Estimated by a model fitted to DFT

With ML-predicted r2SCAN+rVV10, we obtain for P-4m2 InGaP2(100) [zincblende (110)] on Fm-3m Li3Sb(110) a work of separation of 0.91 J/m².
Calculations on a Rh₂P(111)/Ta₂Si(211) stack with ML-predicted r2SCAN+rVV10 yield a work of separation of 3.64 J/m².
With ML-predicted r2SCAN+rVV10, we obtain for Fm-3m Pt(110) on Cmc21 Si2N2O(110) (remark: this method failed a lab check: work of separation) a work of separation of 2.05 J/m².
Calculations on Pt(001) on VC(110) (rock salt structure) with ML-predicted r2SCAN+rVV10 (remark: this method has passed no lab check, and failed one on pairs that react) yield a work of separation of 4.73 J/m².
With ML-predicted r2SCAN+rVV10, we obtain for a TiO₂(101) (I4₁/amd)/Ag₂BaGeS₄(100) stack a work of separation of 0.33 J/m².
With ML-predicted r2SCAN+rVV10, we obtain for Ca(111) on a CoSi₂(110) (fluorite structure) substrate (remark: this method has passed no lab check, and failed one on pairs that react) a work of separation of 2.48 J/m².
Calculations on Ni(111) on a W₂B(101) (CuAl2 structure) substrate with ML-predicted r2SCAN+rVV10 (remark: this method has passed no lab check, and failed one on pairs that react) yield a work of separation of 5.01 J/m².
With ML-predicted r2SCAN+rVV10, we obtain for a LaRu₂(111)/LuPd(110) stack a work of separation of 2.5 J/m².
With ML-predicted r2SCAN+rVV10, we obtain for a DyCl₃(001)/Sr₃Ti₂O₇(001) stack a work of separation of 0.36 J/m².
With ML-predicted r2SCAN+rVV10, we obtain for C2/m NbAs2(10-1) on I4/mcm TiSb2(101) a work of separation of 1.7 J/m².
With ML-predicted r2SCAN+rVV10, we obtain for P63mc CdS(11-20) on R-3m RbLaO2(0001) a work of separation of 0.29 J/m².
Calculations on an Er(101̄0)/Pt(100) stack with ML-predicted r2SCAN+rVV10 yield a work of separation of 5.62 J/m².